Fe₃Ir₄Si (R-3m, rhombohedral), (0001) facet; ML-DFT-r2SCAN; specific surface energy: 2.12 J/m^2
VPt₄ (I4/m, tetragonal), (001) facet; ML-r2SCAN+rVV10; specific surface energy: 2.44 J/m^2
Li₂Al₂Te₅ (C2/c, monoclinic), (110) facet; ML-r2SCAN+rVV10; specific surface energy: 0.32 J/m^2
MoFe₄Co (P3m1, trigonal), (20-21) facet; ML-DFT-r2SCAN; specific surface energy: 2.72 J/m^2
K₂UBr₆ (P-31m, trigonal), (10-11) facet; ML-r2SCAN+rVV10; specific surface energy: 0.17 J/m^2
Tl2MnSbSe4 (I-4), (100) surface; ML-DFT-r2SCAN; specific surface energy: 0.19 J/m^2
ZnSe (zinc monoselenide) (F-43m, cubic), (211) facet; ML-DFT-r2SCAN; specific surface energy: 0.64 J/m^2
Al2YB2 (P4/mbm), (111) surface; ML-DFT-r2SCAN; specific surface energy: 1.46 J/m^2
SnLa2S4 (I-42d), (100) surface; ML-DFT-r2SCAN; specific surface energy: 0.52 J/m^2
Sc₄Zr₃O₁₂ (scandium zirconate) (R3, rhombohedral), (11-23) facet; ML-DFT-r2SCAN; specific surface energy: 1.22 J/m^2
Cd₂TiPbO₆ (P2₁/c, monoclinic), (111) facet; ML-DFT-r2SCAN; specific surface energy: 0.99 J/m^2
ScZr₂N (Cmmm, orthorhombic), (221) facet; ML-DFT-r2SCAN; specific surface energy: 1.71 J/m^2
ordered CuInTe₀.₅S₁.₅ (C2, monoclinic), (100) facet; ML-r2SCAN+rVV10; specific surface energy: 0.62 J/m^2
HgMo₆Se₈ (R-3, rhombohedral), (11-20) facet; ML-DFT-r2SCAN; specific surface energy: 0.35 J/m^2
LiAg7Al2 (I4/mmm), (001) surface; ML-DFT-r2SCAN; specific surface energy: 0.95 J/m^2
LiHgPS4 (I-4), (100) surface; ML-DFT-r2SCAN; specific surface energy: 0.26 J/m^2